Calculated results with some random noise added

With approximate HSE06, we obtain for the first-neighbour pair formed by a single Ti atom replacing Mo and C occupying one S site in 2H-MoS2 in P63/mmc a binding energy (positive if they attract) (C_S(0) + Ti_Mo(-1) → C_S–Ti_Mo(-1)) of 0 eV. With approximate HSE06, we obtain for a complex of magnesium in place of one gallium atom and a missing gallium atom in wurtzite GaN in P63mc (remark: Mg_Ga–v_Ga can rearrange into a lower defect) a charge-conserving binding energy for Mg_Ga(-1) + v_Ga(-1) → Mg_Ga–v_Ga(-2) of 0.15 eV. With approximate HSE06, we obtain for a vacant zirconium site beside a Si_Zr substitution in monoclinic ZrO2 (remark: the host may rearrange around Si_Zr–v_Zr(0); Si_Zr–v_Zr(-4) may not be converged) a 0/-4 transition level relative to the CBM (downward) of 3.24 eV. With approximate HSE06, we obtain for the 1NN complex of the S-on-O substitution with one S atom in place of a host O atom in monoclinic HfO2 (remark: the host may rearrange around S_O–S_O(+8); S_O–S_O(+8) may not be converged; S_O–S_O(+6) may not be converged; the host may rearrange around S_O–S_O(+6); a level of S_O–S_O may be missing) a +8/+6 thermodynamic level (from VBM) of 0.73 eV.